Formula  Functional  Remark  Formation energy [eV/atom]
amorphous Mg64Si20Sr16 oxynitride with 19% N  ML-r²SCAN  a learned potential made the glass  -2.5
amorphous Si₀.₄₇Ti₀.₂₉La₀.₂₄O₁.₆₁₁N₀.₁₇₉  ML-r²SCAN  a learned potential made the glass  -3.0
amorphous Si$_{0.86}$Sr$_{0.08}$Al$_{0.06}$O$_{1.57}$N$_{0.21}$  ML-r²SCAN  a learned potential made the glass  -2.7
amorphous Si₁₂As₂₄Te₁₄Se₅₀  ML-r2SCAN+D3  a learned potential made the glass  -0.1
amorphous Ge₁₆As₁₅Se₆₉  ML-r2SCAN+D3  a learned potential made the glass  -0.1
amorphous Ga₁₅Ge₂₁Si₁₁S₅₃  ML-r2SCAN+D3  a learned potential made the glass  -0.4
amorphous Si₀.₈₅Y₀.₁₅O₁.₀₄₄N₀.₅₈₇  ML-r²SCAN  a learned potential made the glass  -2.3
amorphous Ga₂₀Sb₂₀Te₄₉Se₁₁  ML-r2SCAN+D3  a learned potential made the glass  -0.2
amorphous Si₀.₉Al₀.₁O₁.₁₈₇N₀.₅₀₉  ML-r²SCAN  a learned potential made the glass  -2.3
amorphous Cd51Mg49 oxynitride with 36% N  ML-r²SCAN  a learned potential made the glass  -1.6
amorphous As₂₂Sb₁₇Te₆₁  ML-r2SCAN+D3  a learned potential made the glass  0.1
amorphous Mg51S34Al15 oxynitride with 33% N  ML-r²SCAN  a learned potential made the glass  -2.2
amorphous 77TiO₂·23SiO₂  ML-r²SCAN  a learned potential made the glass  -2.9
amorphous As84Sr16 oxide  ML-r²SCAN  a learned potential made the glass  -2.0
amorphous Ga₆Ge₃₇Se₅₇  ML-r2SCAN+D3  a learned potential made the glass  -0.2
amorphous Ge₂₁Si₃₃S₄₆  ML-r2SCAN+D3  a learned potential made the glass  -0.3